Approximate values from a learned model:

We ran ML-r2SCAN+rVV10 on Fm-3m Na2Te(111) on P63/mmc Li3P(10-10) (remark: this method failed a lab check) and found that its work of separation W_sep is 0.51 J m-2.

When monoclinic GeCr2S4 in C2/m, No. 12 is calculated with ML-hybrid DFT (HSE06), the predicted band gap is 1.03 eV.

When the (010) facet of orthorhombic barium aluminum sulfide Ba3Al12S20 in Pmn21, No. 31 is calculated with ML-DFT (r2SCAN), the VBM depth below vacuum is 5.05 eV.

We ran an ML model of a dielectric-dependent hybrid + spin-orbit coupling on KNbO3/Ba0.5Sr0.5TiO3 on SrTiO3(001) (remark: this method failed a lab check) and found that its ΔE_c (Ba0.5Sr0.5TiO3 relative to KNbO3) is 0.64 eV.

When monoclinic cesium sodium hafnium telluride CsNaHfTe3 in C2/c, No. 15 is calculated with ML-DFT (r2SCAN), the isotope-pure κ_ph at T = 300 K, averaged over directions (BTE, r2SCAN) is 0.46 W/m·K.

When In0.25Ga0.75As/Al0.875Ga0.125As0.75Sb0.25 on GaP(001) is calculated with ML-HSE06 + spin-orbit coupling (remark: this method failed a lab check), the ΔE_v (In0.25Ga0.75As relative to Al0.875Ga0.125As0.75Sb0.25) is 0.12 eV.

When Mg on Be's site in Be2Sn2As3P in C2 is calculated with an ML model of the study of a defect (r2SCAN, against HSE06's band edges) (remark: further charges may be stable), the mid-gap defect formation energy in the most favourable chemical-potential limit is 0.49 eV.

We ran ML-DFT (r2SCAN) on the (101) facet of tetragonal scandium tantalum hydride Sc3TaH8 in I4/mmm, No. 139 and found that its E_surf is 1.24 J m-2.

We ran ML-r2SCAN+rVV10 on a cubic CuBr (100)/monoclinic HfS3 (001) stack (remark: this method failed a lab check) and found that its work of separation W_sep is 0.30 J m-2.

When triclinic Cs2Zn2Cd3InAgTe8 in P-1, No. 2 is calculated with ML-r2SCAN+rVV10, the shear modulus is 11.2 GPa.

We ran ML-DFT (PBEsol) on the (121) surface of CaCr4C4 in I4/m and found that its E_surf is 2.05 J m-2.

We ran ML-r2SCAN+rVV10 on orthorhombic C2H8Br2Si2 in Pbca, No. 61 and found that its average electron effective mass is 1.10 m_0.